1. Mg3Pt5Ge [P4/nmm]: ML-r2SCAN meta-GGA reflectance (633 nm) 63.4 %
2. YRhPdAg [No. 215]: ML-r2SCAN meta-GGA reflectance (633 nm) 53.7 %
3. Sc2TaPt3Ge3 [No. 38]: ML-r2SCAN meta-GGA reflectance (633 nm) 48.7 %
4. LaZn3Ga3 [P21/m]: ML-r2SCAN meta-GGA reflectance (633 nm) 63.8 %
5. Pd9Sn2Sb [No. 123]: ML-r2SCAN meta-GGA reflectance (633 nm) 67.7 %
6. Ga17Ag18SnIr2 [No. 38]: ML-r2SCAN meta-GGA reflectance (633 nm) 72.0 %
7. Ga2Sb20Pd3Au10 [No. 12]: ML-r2SCAN meta-GGA reflectance (633 nm) 66.3 %
8. Y4AlSe3 [No. 65]: ML-r2SCAN+rVV10 reflectance (633 nm) 41.3 %
9. NiIrPtCu [No. 99]: ML-r2SCAN meta-GGA reflectance (633 nm) 72.7 %
10. Ge6Ir3PtRh2 [Pm]: ML-r2SCAN meta-GGA reflectance (633 nm) 47.9 %
11. Mn7Al9Co16Pd [No. 187]: ML-r2SCAN meta-GGA reflectance (633 nm) 49.3 %
12. Y3Cu3Zn [C2/m]: ML-r2SCAN meta-GGA reflectance (633 nm) 66.1 %